Estimates for ideal, clean interfaces

Compound; Method; Remark; Work of separation W_sep [J m-2]
Sr2GeSe4(100) with a Mg2Si(110) overlayer; ML-r2SCAN+rVV10; -; 0.7
Ag2O(110) with a Li2AgSb(110) overlayer; ML-r2SCAN+rVV10; -; 2
P63/mmc Lu(10-11) on P6422 TaSi2(10-10); ML-r2SCAN+rVV10; -; 3.6
ScGe2(001) with a hexagonal La(0001) overlayer; ML-r2SCAN+rVV10; -; 2.6
I41md NbP(001) on P4/nmm ZrSiS(001); ML-r2SCAN+rVV10; -; 2.4
Ta2Se3(10-1) with a Ta5Si3(110) overlayer; ML-r2SCAN+rVV10; -; 1.8
Ca3WO6(001) with a ZrIr3(100) overlayer; ML-r2SCAN+rVV10; this method failed a lab check: work of separation; 2.5
Pb(111) in contact with CdF2(111); ML-r2SCAN+rVV10; this method failed a lab check: a work of adhesion's change between two substrates; 0.6
CoGe(100) with a Pb(100) overlayer; ML-r2SCAN+rVV10; -; 1.6
CdSnAs2(100) with a Pd3Sn(100) overlayer; ML-r2SCAN+rVV10; this method failed a lab check: work of separation; 2.4
tetragonal GeO2(101) with an ErMg(111) overlayer; ML-r2SCAN+rVV10; this method failed a lab check: work of separation; 4.2
TeO2(100) with a RuAl2(001) overlayer; ML-r2SCAN+rVV10; -; 1.9
Fm-3m NaH(100) on Fd-3m La2Sn2O7(100); ML-r2SCAN+rVV10; -; 1.4
F-43m LiZnN(110) on Fm-3m CeO2(110); ML-r2SCAN+rVV10; -; 1.7
HoTl(100) with a Cr5B3(112) overlayer; ML-r2SCAN+rVV10; -; 3.9
MgTe2O5(010) with a ZnCl2(100) overlayer; ML-r2SCAN+rVV10; -; 0.9
NaCl(100) with a TiO(20-1) overlayer; ML-r2SCAN+rVV10; this method failed a lab check: work of separation; 0.6
IrGe(011) with a HfSi(001) overlayer; ML-r2SCAN+rVV10; -; 2.7
Fd-3m MgCu2(110) on P63/mmc NiAs(10-10); ML-r2SCAN+rVV10; -; 2.4
Pm-3m YZn(100) on Fd-3m Si(110); ML-r2SCAN+rVV10; this method failed a lab check: work of separation; 3.2
RbNdO2(0001) with a CaIr2P2(10-10) overlayer; ML-r2SCAN+rVV10; -; 0.7
ZrS(001) with an Al(100) overlayer; ML-r2SCAN+rVV10; -; 0.7
β-W(111) with a HoHg(100) overlayer; ML-r2SCAN+rVV10; -; 4
P6/mmm YbSi2(10-11) on C2/m TaTe2(20-1); ML-r2SCAN+rVV10; -; 0.7
Ca3VN3(001) with a fcc Co(111) overlayer; ML-r2SCAN+rVV10; this method failed a lab check: work of separation; 1.9
Fm-3m TiC(100) on Fm-3m PbSe(100); ML-r2SCAN+rVV10; this method failed a lab check: work of separation; 0.8
Tl(10-10) with a ZrB2(10-11) overlayer; ML-r2SCAN+rVV10; -; 1.6
SrMg(100) with a CaAg(001) overlayer; ML-r2SCAN+rVV10; -; 1.4
Ag2BaSnS4(010) with an Ac2O3(0001) overlayer; ML-r2SCAN+rVV10; -; 0.9
SnSe2(0001) with an YAg(111) overlayer; ML-r2SCAN+rVV10; this method failed a lab check: work of separation; 3.9
Ba2PCl(01-12) with a SrMg2N2(0001) overlayer; ML-r2SCAN+rVV10; -; 0.4
Pm-3m PrHg(100) on I4/mmm Pa(110); ML-r2SCAN+rVV10; -; 2.6